Approximate values from a learned model for real and hypothetical materials (not calculations)

Formula & Symmetry & System & Functional & Remark & Result \\
\hline
Ba12.6Hf12.2Al10.6Si3.9O60.7 glass & - & - & ML-r²SCAN+rVV10 & a learned potential made the glass & density 5.68 g/cm³ \\
orthorhombic Ba2TeS (102) & Pmmn, no. 59 & - & ML-r²SCAN+rVV10 & - & ionization potential 4.35 eV \\
triclinic BaW(PO4)2 (110) & P-1, no. 2 & from the bulk band edges & ML-r²SCAN+U & - & ionization potential 5.80 eV \\
orthorhombic K4RbBiNbO3 & Pca21, no. 29 & - & ML-r²SCAN+rVV10 & - & shear modulus 6.2 GPa \\
Au(001)/Na2O(110) & - & - & ML-r²SCAN+rVV10 with HSE06 band edges & - & electron barrier 1.60 eV \\
rhombohedral Li2Co3NbO8 & R-3m, no. 166 & - & ML-r²SCAN+rVV10 & - & estimated band gap 1.46 eV \\
tetragonal TiCo7Ga16 & I4/mmm, no. 139 & - & ML-r2SCAN meta-GGA & - & formation energy -0.16 eV per atom \\
(NH4)2S2O5 & Pnma & S migration by the vacancy mechanism, charge: 2, path: the easiest & ML-r²SCAN+rVV10 on a learned potential's paths & - & migration barrier 1.28 eV \\